Learned estimates of DFT results for real and hypothetical materials (not first-principles results)

1. SiO2/HfO2 (amorphous, oxide dipole layer with Ho/Sc = 50/50): ML-r2SCAN (remark: a learned potential made the glass; this method failed a lab check; the HfO2 is largely crystalline) ΔVth -0.25 V
2. amorphous C78F22 (ρ = 2.279 g/cm³): ML-r²SCAN+rVV10 (remark: a learned potential made the glass) tensile modulus 223 GPa
3. Cd in Rh at 750 K: ML-r2SCAN free energy of solute segregation to grain boundaries -0.6 eV
4. (110) Lu3Ga5O12 garnet surface: an ML model of the study of adsorption in HSE06+D4 (starting from r²SCAN's structures) ΔE_ads(OH) at the HSE06-D4 level -0.2 eV